Estimates, from a fitted model

Table. ML-estimated formation enthalpy [eV per atom].
orthorhombic TlBrO4 (Pnma, orthorhombic) is -0.24
Mg2Ta2O7 is -3.09
Mg7Fe3 is 0.05
CeBr4O12 is -0.52
HgTe0.79S0.21 is -0.17
YS2 is -2.00
Zn3O4 is -1.50
Ce3Sn4Pd2 is -0.88
RbCd4I6Cl3 is -1.02
Li3InTe3 is -0.86
BrSeSm is -2.16
K2SnF6 is -2.98
PNi5 is -0.30
Al2Pd is -0.65
cubic CsCuRhF6 (Fd-3m, cubic) is -2.17
Ca3Bi is -0.68
SrCe0.9Y0.1O2.975 is -3.53
Y2S5O13 is -2.04
Ca2MgN2 is -0.94
As2C3S9 is 0.03
Ag2FeSnSe4 is -0.31
Si2Pd is -0.33
Os0.8Ru0.2 is -0.03
Sb3W2 is 0.03
Cs1.92Rb0.08NaErCl6 is -2.50
Rb2Hf7Cl18 is -1.96
PtC2 is 0.34
Rb2NaNdCl6 is -2.43
Ba3K3H6PN4 is -0.63
HfAl1.1Au1.9 is -0.63
Er3Rb3P4 is -1.09
BiPd2 is -0.30